These calculated values have been blurred a little, so none is exact

| crystal | symmetry | system | method | remark | result |
|---|---|---|---|---|---|
| wurtzite GaN | - | C at a site normally held by Ga next to the Ge-on-Ga substitution | approximate HSE06 | at or just beyond a band edge in HSE06 | ε(+1/0) measured down from the conduction band edge 0.01 eV |
| wurtzite AlN | P63mc | complex of substitutional beryllium on the aluminum sublattice and gallium replacing an aluminum atom | approximate HSE06 | - | transition level below conduction band (0/-1) 5.22 eV |
| HfSiO4 | I41/amd | nearest-neighbor pair of the Si vacancy and substitutional F on the O sublattice | approximate HSE06 | F_O–v_Si(+1) can rearrange into a lower defect; the host may rearrange around F_O–v_Si(+1); the host may rearrange around F_O–v_Si(0); F_O–v_Si can rearrange into a lower defect | +1/0 transition level relative to the CBM (downward) 5.32 eV |
| crystalline InGaZnO4, with Ga and Zn ordered in rows | - | complex of the oxygen vacancy and a vacant oxygen site | approximate HSE06 | v_O–v_O(+4) may not be converged | transition level below conduction band (+4/+2) 1.09 eV |